Estimated by a model fitted to DFT

Q: What does estimated HSE06 give for a single Mg atom replacing Ga adjacent to substitutional Ga on the As site in ZB GaAs?
A: The pair binding energy for a Fermi level at the valence band's top is 0.84 eV.

Task: estimate the surrogate HSE06 result for F on the N site next to Sr replacing a Ga atom in wurtzite GaN.
Answer: pair binding energy for a Fermi level at the valence band's top 1.11 eV

Q: What does ML-predicted HSE06 give for a Cu atom at an interstitial site next to interstitial Cu in sapphire (Al2O3)?
A: The binding energy (positive if they attract) (Cu_i(+2) + Cu_i(+3) → Cu_i–Cu_i(+5)) is -1.57 eV.

Q: What does estimated HSE06 give for a vacant Hf site paired with a K_i interstitial in monoclinic HfO2?
A: The complex binding energy, v_Hf(-1) + K_i(+1) → v_Hf–K_i(0) is 2.49 eV.

Task: estimate the surrogate HSE06 result for the 1NN complex of the Sc_Hf substitutional defect with Ge substituting for Hf in HfZrO4 (Pc) (an ordered alloy).
Answer: complex binding energy with E_F at the conduction band's bottom -0.14 eV

Q: What does ML-predicted HSE06 give for C on N's site next to Te on O's site in orthorhombic Si2N2O?
A: The binding energy evaluated at the valence band's top is 0.96 eV.

Q: What does surrogate HSE06 give for C on Si's site next to Sc on C's site in 4H-SiC?
A: The binding energy for E_F pinned at the conduction band's bottom is 1.94 eV.

Q: What does ML-predicted HSE06 give for Te substituting for Si next to interstitial Fe in silicon?
A: The neutral binding energy is 0.43 eV.

Q: What does estimated HSE06 give for tin at a silicon site next to a K_i interstitial in α-quartz SiO2?
A: The pair binding energy (Sn_Si(0) + K_i(-1) → Sn_Si–K_i(-1)) is 3.42 eV.

Q: What does ML-predicted HSE06 give for the Li_Zn-Mg_Zn pair in zinc-blende ZnS (F-43m)?
A: The binding energy of the -1 complex is 0.02 eV.

Task: estimate the ML-HSE06 result for one Ga atom in place of a host N atom as a nearest neighbour of one Mg atom in place of a host B atom in bulk hexagonal BN.
Answer: binding energy for all-neutral constituents 3.08 eV

Q: What does estimated HSE06 give for sulfur on the oxygen site next to tungsten substituting for indium in bixbyite In2O3?
A: The neutral binding energy is -0.03 eV.

Task: estimate the ML-HSE06 result for Ti substituting for Y beside Al on the Y site in cubic Y2O3 (Ia-3).
Answer: binding energy, neutral complex from neutral partners 0.29 eV

Task: estimate the ML-estimated HSE06 result for Ca occupying one Cu site in the first coordination shell of one Zr atom in place of a host Cu atom in cuprite Cu2O.
Answer: binding energy (positive if they attract) (Fermi level at the conduction band's bottom) 0.45 eV

Task: estimate the ML-predicted HSE06 result for Na on Mg's site next to Re on Mg's site in rock-salt MgO.
Answer: neutral binding energy 5.11 eV

Q: What does ML-HSE06 give for B on Be's site next to C on O's site in wurtzite BeO?
A: The binding energy of the neutral pair is 6.41 eV.